Surrogate-model predictions

ML-HSE06 hybrid DFT gives interstitial chromium (Cr(i)) diffusion in hexagonal BN (1+ charge state) a migration barrier of 0.28 eV.